Rough figures, taken from calculations and perturbed at random

When the complex formed by a F substitutional on O and an Y substitutional on Ge in alpha-quartz GeO$_2$ (space group No. 152) is calculated with approximate HSE06 hybrid DFT (remark: Y_Ge can rearrange into a lower defect), the E$_b$ (energy released on pairing) for $\mathrm{F_{O}}$[1+] + $\mathrm{Y_{Ge}}$[0] -> ($\mathrm{F_{O}}$–$\mathrm{Y_{Ge}}$)[1+] is 1.1 eV.

When the complex formed by a N substitutional on O and a Si substitutional on Zr in monoclinic ZrO$_2$ is calculated with approximate HSE06 hybrid DFT (remark: N_O–Si_Zr(+4) has rearranged away from the named sites), the E$_b$ (energy released on pairing) for $\mathrm{N_{O}}$[4+] + $\mathrm{Si_{Zr}}$[0] -> ($\mathrm{N_{O}}$–$\mathrm{Si_{Zr}}$)[4+] is 2.34 eV.

When Ca migration by the vacancy mechanism in In2O3 (space group Ia-3) (bixbyite, on In's site, paired with a vacancy of In, charge -4) is calculated with approximate r2SCAN meta-GGA (remark: The guest and the vacancy have formal charges of one sign, so they may repel, and be kept together only by the definition), the migration barrier in all three dimensions is 2.23 eV.

We ran approximate HSE06 hybrid DFT on Al on Ge's site next to Ga on Ge's site in diamond-cubic Ge (space group Fd-3m) (remark: Al_Ge–Ga_Ge(0) may not be converged) and found that its E$_b$ (energy released on pairing) for Fermi energy at the valence band edge is -0.11 eV.

We ran approximate HSE06 hybrid DFT on the complex formed by a N substitutional on O and a Ta substitutional on Hf in HfO$_2$ (space group No. 29) (remark: some electrons of N_O–Ta_Hf(-3) may be the host's own) and found that its trap level E$_t$ − E$_v$ (1-/3-) is 5.03 eV.

When the complex formed by a N substitutional on O and an O-site vacancy in hexagonal La$_2$O$_3$ is calculated with approximate HSE06 hybrid DFT (remark: the host may rearrange around N_O(+2); a level of N_O–v_O may be missing), the E$_b$ (energy released on pairing) for $\mathrm{N_{O}}$[2+] + $\mathrm{V_{O}}$[2+] -> ($\mathrm{N_{O}}$–$\mathrm{V_{O}}$)[4+] is -0.23 eV.

When interstitial N ($\mathrm{N_{i}}$) diffusion in GaSb (space group No. 216) (zinc-blende, q=0, unpaired electrons: 1) is calculated with approximate HSE06 hybrid DFT (remark: The search reached its limit of time before it had tried every likely hop, so a lower path is likelier than usual; The final single points moved r2SCAN's barrier by +0.23 eV, so it depends on the k-points, or on which electronic state a run finds), the migration barrier in all three dimensions is 1.11 eV.

We ran approximate HSE06 hybrid DFT on the complex formed by H at an interstitial site and a N self-interstitial in w-AlN (remark: H_i–N_i(-4) may not be converged) and found that its E$_b$ (energy released on pairing) for $\mathrm{H_{i}}$[1-] + $\mathrm{N_{i}}$[3-] -> ($\mathrm{H_{i}}$–$\mathrm{N_{i}}$)[4-] is -1.11 eV.